crystal, space group, system, functional, remark, "deepest defect transition level, from the nearer of the VBM and CBM [eV]"
Th2Se5, "Pbcn, No. 60", vanadium-for-thorium substitution, "ML-r2SCAN, against HSE06's band edges", -, 0.37
ordered AlSb0.125As0.875, "F-43m, No. 216", zinc-for-aluminum substitution, "ML-r2SCAN, against HSE06's band edges", -, 0.28
NiB32As32, "P-43m, No. 215", interstitial hydrogen atom, "ML-r2SCAN, against HSE06's band edges", -, 0.6
ordered Mg0.5Zn0.5O, "P3m1, No. 156", lithium-for-magnesium substitution, "ML-r2SCAN, against HSE06's band edges", -, 0.9
AgZn3GaS5, "P1, No. 1", vanadium-for-gallium substitution, "ML-r2SCAN, against HSE06's band edges", -, 0.9
Bi2(TeO3)2(TeO4), C2/c, Sn on Bi's site, "ML-r2SCAN, against HSE06's band edges", -, 1.9
Tl3Ga9O2S13, "P-6, No. 174", selenium-for-sulfur substitution, "ML-r2SCAN, against HSE06's band edges", -, 0.5
ordered In0.5Ga0.5Sb, "P-4m2, No. 115", interstitial hydrogen atom, "ML-r2SCAN+rVV10, against HSE06's band edges", -, 0.11
orthorhombic Sc2Mo3O12, -, interstitial neon atom, "ML-r2SCAN, against HSE06's band edges", -, 0.9
PtSi64, R-3m, interstitial B, "ML-r2SCAN, against HSE06's band edges", -, 0.30
rock salt MgO, -, interstitial hydrogen atom, "ML-r2SCAN, against HSE06's band edges", -, 1.6
Sc3TiRh4SbTe3, P-43m, interstitial Ru, "ML-r2SCAN+rVV10, against HSE06's band edges", -, 0.44
ordered MgSe0.75Te0.25, "R3m, No. 160", interstitial silver atom, "ML-r2SCAN, against HSE06's band edges", -, 0.43
PbZr3O8, "I-42m, No. 121", interstitial hydrogen atom, "ML-r2SCAN, against HSE06's band edges", -, 0.6
Cu2ZnSiSe2S2, "C2, No. 5", nickel-for-copper substitution, "ML-r2SCAN, against HSE06's band edges", -, 0.7
ordered In0.25Ga0.75N, "Cm, No. 8", vanadium-for-gallium substitution, "ML-r2SCAN, against HSE06's band edges", -, 0.8
Mg3HgS4, P-43m, Au on Mg's site, "ML-r2SCAN, against HSE06's band edges", -, 1.5
KMgAs, "F-43m, No. 216", interstitial hydrogen atom, "ML-r2SCAN, against HSE06's band edges", -, 0.7
ordered AlSb0.75P0.25, "Pmn2_1, No. 31", interstitial hydrogen atom, "ML-r2SCAN+rVV10, against HSE06's band edges", -, 0.5
LiTaO3, "R3c, No. 161", lutetium-for-tantalum substitution, "ML-r2SCAN, against HSE06's band edges", -, 1.4
CsDyMgSe3, "Cmcm, No. 63", sodium-for-magnesium substitution, "ML-r2SCAN, against HSE06's band edges", 4f levels left out, 0.7
ZnTe, "P6_422, No. 181", interstitial hydrogen atom, "ML-r2SCAN+rVV10, against HSE06's band edges", -, 0.45
NbSe2Cl2, "P-1, No. 2", arsenic-for-selenium substitution, "ML-r2SCAN+rVV10, against HSE06's band edges", -, 0.7
CdZnTe2, I-42d, Cu on Zn's site, "ML-r2SCAN+rVV10, against HSE06's band edges", -, 0.5
As2Se2S, "C2/m, No. 12", interstitial hydrogen atom, "ML-r2SCAN+rVV10, against HSE06's band edges", -, 0.32
Cd2Ga2Se5, C2, Sb on Se's site, "ML-r2SCAN, against HSE06's band edges", -, 0.9
AgGaTeSe, I212121, interstitial Au, "ML-r2SCAN+rVV10, against HSE06's band edges", -, 0.24
ordered Zr0.75Ti0.25O2, "I-42m, No. 121", interstitial cobalt atom, "ML-r2SCAN, against HSE06's band edges", -, 2.6
Sc2Si2O7, Fd-3m, interstitial S, "ML-r2SCAN, against HSE06's band edges", -, 2.6
Sr4Bi2O, "I4mm, No. 107", germanium-for-bismuth substitution, "ML-r2SCAN+rVV10, against HSE06's band edges", -, 0.36
InFeN2, "Pna2_1, No. 33", gold-for-iron substitution, "ML-r2SCAN, against HSE06's band edges", -, 0.7
Ba2ZnO3, "C2/c, No. 15", interstitial arsenic atom, "ML-r2SCAN, against HSE06's band edges", -, 2.1